{"formula": "Zr(AsF6)F", "sg": "P-1", "xc": "ML-HSE06", "predicted minimum direct band gap with spin-orbit coupling [eV]": 6.70}
{"formula": "Sr3Al2HfO8", "sg": "P-3m1", "xc": "ML-r2SCAN", "predicted minimum direct band gap with spin-orbit coupling [eV]": 4.58}
{"formula": "K2SrTh2Mo6O24", "sg": "P-1", "xc": "ML-HSE06", "predicted minimum direct band gap with spin-orbit coupling [eV]": 4.84}
{"formula": "Na2PtIBr2Cl5", "sg": "P-1", "xc": "ML-r2SCAN+rVV10", "predicted minimum direct band gap with spin-orbit coupling [eV]": 1.22}